Rough figures, taken from calculations and perturbed at random

formula; space group; system; functional; remark; result
zinc-blende GaAs; -; Cu at a site normally held by Ga as a nearest neighbour of the V_As defect; approximate HSE06; the host may rearrange around Cu_Ga–v_As(-3); -1/-3 thermodynamic level below the CBM 0.51 eV
w-AlN; -; Hf on Al's site; approximate HSE06; -; ε(+1/0) measured down from the conduction band edge 0.64 eV
silicon; -; nearest-neighbour configuration of Au occupying one Si site and a single In atom replacing Si; approximate HSE06; at or just beyond a band edge in HSE06; +2/+1 transition level relative to the CBM (downward) 1.38 eV
HfZrO4; Pc; interstitial O atom directly beside the Si_Hf substitutional defect, an ordered alloy; approximate HSE06; -; transition level below conduction band (+2/0) 4.52 eV
monoclinic ZrO2; P21/c; lanthanum atom occupying a zirconium site next to silicon in place of one zirconium atom; approximate HSE06; the host may rearrange around La_Zr–Si_Zr(+1); transition level below conduction band (+1/0) 5.11 eV
theta-Al2O3; C2/m; F substituting for O paired with Mg substituting for Al at nearest-neighbour distance; approximate HSE06; -; charge transition level (+1/0) below the conduction band minimum 6.67 eV
wurtzite ZnO; -; lithium substituting for zinc beside copper replacing a zinc atom; approximate HSE06; -; transition level below conduction band (0/-1) 1.92 eV
hexagonal La2O3; -; Hf in place of one La atom paired with interstitial H; approximate HSE06; "a level of Hf_La–H_i(-1) may be missing; a level of Hf_La–H_i(-2) may be missing"; charge transition level (-1/-2) below the conduction band minimum 0.29 eV